# Approximate values from a learned model for real and hypothetical materials (not first-principles results)

With ML-r2SCAN with HSE06's shift, we obtain for melt-quenched amorphous Mg/P-doped Al₂O₃ (13 cation % Mg and 10 cation % P) (remark: a learned potential made the glass; this method failed a lab check) an estimated Tauc-plot optical bandgap of 5.67 eV.

Calculations on Fm3̄m Pd(100) on a P6₃/mmc BN(0001) substrate with ML-r2SCAN+rVV10 with HSE06 band edges (remark: this method failed a lab check) yield an n-SBH of 2.84 eV.

Calculations on intermetallic Pd₃Zn₄ (R3̄m, rhombohedral) with ML-DFT (r2SCAN) yield a bulk modulus of 138 GPa.

With ML-hybrid DFT (HSE06), we obtain for SrHfSiO₅ (C2/c, monoclinic) a static ε_r of 19.4.